Q: What does ML-DFT (PBEsol) give for Li24CaLa2Fe12 (I4/mmm)?
A: The resistivity ρ at 300 K is 50 uOhm cm.

Task: estimate the ML-r2SCAN+rVV10 with HSE06 band edges result for monolayer ZrSe2 on Ti2CCl2 (remark: this method failed a lab check).
Answer: Schottky barrier to the conduction band 0.23 eV

Q: What does ML-HSE06 hybrid DFT give for CaDy2Se4 (P-1) (remark: 4f levels left out)?
A: The predicted band gap E_g is 2.16 eV.

Q: What does ML-r2SCAN+rVV10 with HSE06 band edges give for the Fm-3m CaO(100)/R-3 MnTiO3(10-14) interface?
A: The valence band offset (CaO relative to MnTiO3) is -0.33 eV.

Q: What does ML-r2SCAN+rVV10 give for HfSnMoTe6 (P3)?
A: The bulk modulus K is 28.7 GPa.

Q: What does ML-r2SCAN+rVV10 give for an isolated Si impurity in Bi (R-3m)?
A: The solution energy relative to the elemental solute is 1.23 eV.

Q: What does ML-r2SCAN+rVV10 give for the (110) facet of ZnIn2P2Te (Pmn2_1)?
A: The ionization energy is 5.44 eV.

Q: What does ML-r2SCAN+U give for the (001) facet of Fe2(SeO4)3 (I4_1/amd)?
A: The surface energy σ is 0.52 J/m².